Mo2In6Zn in C2/m by ML-r2SCAN meta-GGA => −Re(ε)/Im(ε) at a wavelength of 633 nm 0.01
Mg2Cd2HgPt6Au in P4/nmm by ML-r2SCAN meta-GGA => −Re(ε)/Im(ε) at a wavelength of 633 nm 0.36
Pt3SiNa2 in P4/mmm by ML-r2SCAN meta-GGA => −Re(ε)/Im(ε) at a wavelength of 633 nm 0.31
Zn5Ir6Si in Immm by ML-r2SCAN meta-GGA => −Re(ε)/Im(ε) at a wavelength of 633 nm 0.01
SnAl2Au6 in C2/m by ML-r2SCAN meta-GGA => −Re(ε)/Im(ε) at a wavelength of 633 nm 0.95
InCuMgLa in F-43m by ML-r2SCAN meta-GGA => −Re(ε)/Im(ε) at a wavelength of 633 nm 0.28
Pt5Pd4Hg5Sc2Mg4 in P-1 by ML-r2SCAN meta-GGA => −Re(ε)/Im(ε) at a wavelength of 633 nm 0.33
Pt4IrTi5 in I4/mcm by ML-r2SCAN meta-GGA => −Re(ε)/Im(ε) at a wavelength of 633 nm 0.08
Ga6Ta3Mg6Lu10 in Fmmm by ML-r2SCAN meta-GGA => −Re(ε)/Im(ε) at a wavelength of 633 nm 0.15
InSnMg in F-43m by ML-r2SCAN meta-GGA => −Re(ε)/Im(ε) at a wavelength of 633 nm 0.71
Nb6CuNiPt4 in Pmc21 by ML-r2SCAN meta-GGA => −Re(ε)/Im(ε) at a wavelength of 633 nm 0.16
Hf3TaCu2 in Fmm2 by ML-r2SCAN meta-GGA => −Re(ε)/Im(ε) at a wavelength of 633 nm 0.28
Zr3Zn4 in I4/mmm by ML-r2SCAN meta-GGA => −Re(ε)/Im(ε) at a wavelength of 633 nm 0.06
Ag3Zr2Ba in Pmn2_1 by ML-r2SCAN meta-GGA => −Re(ε)/Im(ε) at a wavelength of 633 nm 0.13
Pt2Mg3Si4 in C2/m by ML-r2SCAN meta-GGA => −Re(ε)/Im(ε) at a wavelength of 633 nm 0.06
GaAg9Ca2 in P4/mmm by ML-r2SCAN meta-GGA => −Re(ε)/Im(ε) at a wavelength of 633 nm 1.95
La4Co2Ag5 in P2/m by ML-r2SCAN meta-GGA => −Re(ε)/Im(ε) at a wavelength of 633 nm 0.26
Au4Ir3Ge2 in P-62m by ML-r2SCAN meta-GGA => −Re(ε)/Im(ε) at a wavelength of 633 nm 0.17
TaTiO4 in Cmmm by ML-r2SCAN+rVV10 => −Re(ε)/Im(ε) at a wavelength of 633 nm 0.00
MoRh2Ir in Amm2 by ML-r2SCAN meta-GGA => −Re(ε)/Im(ε) at a wavelength of 633 nm 0.00
ScTaFe3Ni in P63mc by ML-r2SCAN meta-GGA => −Re(ε)/Im(ε) at a wavelength of 633 nm 0.12
Ga3Pt2Ba2 in C2/m by ML-r2SCAN meta-GGA => −Re(ε)/Im(ε) at a wavelength of 633 nm 0.16
PmMg2Sc3Al2Cu6 in I-4m2 by ML-r2SCAN meta-GGA => −Re(ε)/Im(ε) at a wavelength of 633 nm 0.31
Zn5La4Sr in P4/mmm by ML-r2SCAN meta-GGA => −Re(ε)/Im(ε) at a wavelength of 633 nm 0.32
Ba3Ag2Sn2 in C2/m by ML-r2SCAN meta-GGA => −Re(ε)/Im(ε) at a wavelength of 633 nm 0.03
GaAu6Ru in P4/mmm by ML-r2SCAN meta-GGA => −Re(ε)/Im(ε) at a wavelength of 633 nm 0.39
ZnGa3Ir2Ca2 in R3 by ML-r2SCAN meta-GGA => −Re(ε)/Im(ε) at a wavelength of 633 nm 0.31
Sc3PI3 in R-3 by ML-r2SCAN meta-GGA => −Re(ε)/Im(ε) at a wavelength of 633 nm 0.00
PdMgCe in P-62m by ML-r2SCAN meta-GGA => −Re(ε)/Im(ε) at a wavelength of 633 nm 0.46
Ga4PtNi3La2 in P-4m2 by ML-r2SCAN meta-GGA => −Re(ε)/Im(ε) at a wavelength of 633 nm 0.32
In3NiCa in Pnma by ML-r2SCAN meta-GGA => −Re(ε)/Im(ε) at a wavelength of 633 nm 0.18
Au3Ni9Al4La16 in Cmmm by ML-r2SCAN meta-GGA => −Re(ε)/Im(ε) at a wavelength of 633 nm 0.16